# Learned estimates of DFT results for known or invented materials

Ba₆VInMo₂O₁₆ (Cmmm) was studied in ML-r2SCAN, where its ε_∞ equals 4.84.
Within ML-r2SCAN and PBEsol+U, Mn₂SnS₄ (Cmmm) is found to have an ε_∞ of 8.1.
AlSbSe₃ (Cmc2₁) was studied in ML-r2SCAN, where its ion-clamped dielectric constant (r²SCAN) equals 8.3.
K₂Ca(SeO₃)₂ (R-3m) was studied in ML-HSE06, where its ε_∞ equals 2.71.
Within ML-HSE06, Sr2Te2S5 (P-1) is found to have an ε_∞ of 7.61.
Within ML-r2SCAN, RaCdSiO4 (Ama2) is found to have an ε_∞ of 3.22.
Within ML-HSE06, Cr₂CuMnO₆ (C2) is found to have an ε_∞ of 7.02.
Ca5Zr4O13 (Cmc21) was studied in ML-r2SCAN, where its ion-clamped dielectric constant (r²SCAN) equals 3.93.
PO(AsO₄) (Cc) was studied in ML-r2SCAN, where its ion-clamped dielectric constant (r²SCAN) equals 2.98.
Rb₂SrBeH₆ (Fm-3m) was studied in ML-HSE06, where its ε_∞ equals 2.96.
MgZnS₂ (P3₂21) was studied in ML-HSE06, where its ε_∞ equals 4.50.
Within ML-HSE06, TlGaBr₄ (Pnna) is found to have an ε_∞ of 3.61.